Surrogate-model predictions

* Al2O3 (space group C2/m), C migration by the interstitial mechanism, θ-phase, charge +4: ML-DFT (r2SCAN) migration barrier 1.72 eV
* monoclinic HfO$_{2}$, Mn interstitial migration, q=+4: ML-predicted hybrid DFT (HSE06) migration barrier 2.69 eV
* cuprite Cu$_{2}$O, Sr interstitial migration, q=+2: ML-predicted DFT (r2SCAN) migration barrier 0.43 eV
* GaN (space group P63mc), Mn migration by the interstitial mechanism, wurtzite, charge +1: ML-predicted DFT (r2SCAN) migration barrier 1.23 eV
* La2O3 (space group P-3m1), Se migration by the vacancy mechanism, hexagonal, on O's site, paired with a vacancy of O, charge 0: surrogate DFT (r2SCAN) migration barrier 2.9 eV
* YOF (space group R-3m), S migration by the interstitial mechanism, rhombohedral, charge +2: surrogate DFT (r2SCAN) migration barrier 1.48 eV
* BN (space group F-43m), Ca migration by the interstitial mechanism, zinc-blende, charge +2: surrogate DFT (r2SCAN) migration barrier 1.96 eV
* rocksalt TiN, vacancy-mediated Re diffusion on the N sublattice: surrogate DFT (r2SCAN) migration barrier 3.71 eV
* 3C-SiC, P interstitial migration, q=+1: ML-predicted DFT (r2SCAN) migration barrier 1.86 eV
* rutile SnO$_{2}$, Mn interstitial migration, q=+4: surrogate hybrid DFT (HSE06) migration barrier 1.17 eV
* ordered ferroelectric HfZrO$_{4}$, N interstitial migration, q=+1: ML-predicted DFT (r2SCAN) migration barrier 1.17 eV
* ordered zincblende SiGe, S interstitial migration, q=-2: surrogate DFT (r2SCAN) migration barrier 1.26 eV